Estimates, from a fitted model

Columns: ML-estimated band gap [eV]; ML-estimated Debye temperature Θ_D [K]; ML-estimated volume per atom [Å³]
In1.39Ga0.61HgSe4: 1.62 180 27
Na0.8Li4.2AlSe4: 3.59 290 21
CuAl0.04Ga0.96Te2: 1.31 230 27
Sr2La1.6Pr0.4Zn4O11 [Cmmm]: 3.52 390 13.1
K2.85Rb0.15Ge7Ga3Se20: 2.32 190 27
Sn0.2575F0.7725O: 3.02 250 14.1
KSc(SO3)2: 5.55 350 15.1
VZn2CoO6: 1.90 440 11.2
PbCs4S4: 2.27 120 38
NbCu3Se1.7S2.3: 2.26 270 21
indium sulfoiodide (InSI): 2.64 150 32
Mg3LaP3: 1.12 400 23
BaCr2S4: 1.46 300 21
Dy2Ti1.94Mn0.06O7: 3.21 530 11.7
CuBa2O2Br2: 2.02 220 22
Ba8SiSe6: 1.41 190 36
La2Zr3K2O10: 4.88 480 14.9
Zn0.27Hg0.73Se: 0.42 170 27
Na2CeP2O8: 2.59 420 13.1
Sr3AsN: 1.21 310 26
LaP0.4As0.6: 0.43 280 28
Sn4Ca8S15: 2.35 270 26
AlO2SeS2Br5: 2.85 140 28
Tb2VCoO6: 1.03 420 11.4
FeGe4Sb4: 0.35 280 23
SrTi0.9Hf0.1O3: 3.25 500 12.0
Tb3Mg0.45Hg0.05GeTe7 [P63]: 0.82 190 30
Cu3LiBa2S5: 0.56 280 20
Si0.5Ge0.5P: 1.31 330 20
Cs2CdI3.96Br0.04 [P21/m]: 3.78 89 49
K0.5Si0.05Ge0.95Pb1.75S4: 2.10 190 26
Ag5Cr3O10: 1.63 240 13.9